Estimates for ideal, clean interfaces

Q: What does surrogate r2SCAN+rVV10 give for cubic ZnCr$_{2}$O$_{4}$(100) on rhombohedral LiRhO$_{2}$(10$\bar{1}$4)?
A: The interface separation energy is 2.02 J/m^2.

Q: What does surrogate r2SCAN+rVV10 give for monoclinic HfTe$_{3}$(001) on rhombohedral Pd$_{20}$Te$_{7}$(01$\bar{1}$2)?
A: The interface separation energy is 0.99 J/m^2.

Task: estimate the surrogate r2SCAN+rVV10 result for cubic Ag$_{2}$MoO$_{4}$(111) on hexagonal MoS$_{2}$(0001).
Answer: interface separation energy 0.49 J/m^2

Task: estimate the surrogate r2SCAN+rVV10 result for rhombohedral IrF$_{3}$(0001) on SiO$_{2}$(101) (I$\bar{4}$2d).
Answer: interface separation energy 1.3 J/m^2

Q: What does surrogate r2SCAN+rVV10 give for hexagonal Ru(0001) on tetragonal CdAs$_{2}$(100) (remark: this method failed a lab check: work of separation)?
A: The interface separation energy is 2.21 J/m^2.

Q: What does surrogate r2SCAN+rVV10 give for tetragonal Pt$_{2}$Si(101) on orthorhombic NbB(010)?
A: The interface separation energy is 4.28 J/m^2.

Q: What does surrogate r2SCAN+rVV10 give for tetragonal SrGa$_{4}$(112) on cubic Na$_{3}$OCl(100) (remark: this method failed a lab check: work of separation)?
A: The interface separation energy is 1.25 J/m^2.

Q: What does surrogate r2SCAN+rVV10 give for R-3m Sb(0001) on Fd-3m TiW(100) [bcc (100)]?
A: The interface separation energy is 2.39 J/m^2.